Q: What does ML-DFT-r2SCAN give for Ba5Gd7Ge3Si7Y7 in P4/m?
A: The single-crystal elastic constant C66 is 34.4 GPa.

Q: What does ML-DFT-r2SCAN give for Ca5Fe9Ni8Pt6Sn in I4/mcm?
A: The single-crystal elastic constant C66 is 57.6 GPa.

Q: What does ML-DFT-r2SCAN give for LuCoSi2 in Cmcm?
A: The single-crystal elastic constant C66 is 66.7 GPa.

Q: What does ML-DFT-r2SCAN give for Al9BiZn2 in P4/mmm?
A: The single-crystal elastic constant C66 is 23.9 GPa.

Q: What does ML-DFT-r2SCAN give for Mg3Pt8Si8U in C2/m?
A: The single-crystal elastic constant C66 is 55.5 GPa.

Q: What does ML-DFT-r2SCAN give for Th3Tl5 in Cmcm?
A: The single-crystal elastic constant C66 is 32.3 GPa.

Task: estimate the ML-DFT-r2SCAN result for CoNiPd6 in P4/mmm.
Answer: single-crystal elastic constant C66 84.3 GPa

Task: estimate the ML-DFT-r2SCAN result for CoLa3Zn in C2/m.
Answer: single-crystal elastic constant C66 15.2 GPa

Task: estimate the ML-r2SCAN+rVV10 result for TaCd7Ga7Se23 in Cmc21.
Answer: single-crystal elastic constant C66 16.0 GPa

Q: What does ML-DFT-r2SCAN give for MgRhSi2Y in C2/m?
A: The single-crystal elastic constant C66 is 66.9 GPa.

Task: estimate the ML-r2SCAN+rVV10 result for Ca2CuBi4 in P-4m2.
Answer: single-crystal elastic constant C66 26.8 GPa

Q: What does ML-DFT-r2SCAN give for Co14MnNi28Sc35 in P4/n?
A: The single-crystal elastic constant C66 is 56.0 GPa.

Q: What does ML-DFT-r2SCAN give for Ga2Se2U3 in C2/m?
A: The single-crystal elastic constant C66 is 45.4 GPa.

Q: What does ML-DFT-r2SCAN give for Ca3CrO6 in P21/c?
A: The single-crystal elastic constant C66 is 65.2 GPa.

Q: What does ML-DFT-r2SCAN give for AgAuCMg2 in P4/mmm?
A: The single-crystal elastic constant C66 is 38.1 GPa.

Task: estimate the ML-DFT-r2SCAN result for CGe2V4 in Pmma.
Answer: single-crystal elastic constant C66 130.0 GPa

Task: estimate the ML-DFT-r2SCAN result for CP3Se3 in Amm2.
Answer: single-crystal elastic constant C66 19.4 GPa

Q: What does ML-DFT-r2SCAN give for GaO6SbZn2 in C2/c?
A: The single-crystal elastic constant C66 is 45.1 GPa.

Q: What does ML-r2SCAN+rVV10 give for B8H12N2O4S2Mn in P21?
A: The single-crystal elastic constant C66 is 16.0 GPa.

Task: estimate the ML-r2SCAN+rVV10 result for Cl5Cs12Hg4I8Se4Y in P-1.
Answer: single-crystal elastic constant C66 6.6 GPa

Q: What does ML-r2SCAN+rVV10 give for C40At24Br4N2O8Rh2 in P-1?
A: The single-crystal elastic constant C66 is 9.5 GPa.

Task: estimate the ML-DFT-r2SCAN result for AgNiTc2 in P4/mmm.
Answer: single-crystal elastic constant C66 71.6 GPa

Task: estimate the ML-DFT-r2SCAN result for Al8Co7Ga7PS29 in C2.
Answer: single-crystal elastic constant C66 36.4 GPa

Q: What does ML-DFT-r2SCAN give for Ca3Rh in Cmcm?
A: The single-crystal elastic constant C66 is 17.9 GPa.

Q: What does ML-DFT-r2SCAN give for MnTi2Zr3 in P4/mmm?
A: The single-crystal elastic constant C66 is 35.6 GPa.

Task: estimate the ML-r2SCAN+rVV10 result for Sr2Rh2GeAl in P4mm.
Answer: single-crystal elastic constant C66 64.2 GPa

Q: What does ML-DFT-r2SCAN give for La4Sm2Si2O15 in P-1?
A: The single-crystal elastic constant C66 is 44.0 GPa.

Task: estimate the ML-DFT-r2SCAN result for Ti3Ag2Au in Cmmm.
Answer: single-crystal elastic constant C66 55.4 GPa

Task: estimate the ML-DFT-r2SCAN result for Y2MgHfN4 in P2/m.
Answer: single-crystal elastic constant C66 141.8 GPa

Q: What does ML-DFT-r2SCAN give for AuGa2Ni3 in P4/mmm?
A: The single-crystal elastic constant C66 is 87.8 GPa.

Q: What does ML-DFT-r2SCAN give for Au3LaPd4PtSc2 in P4mm?
A: The single-crystal elastic constant C66 is 62.9 GPa.

Q: What does ML-DFT-r2SCAN give for As2NiPd in P4/mmm?
A: The single-crystal elastic constant C66 is 35.9 GPa.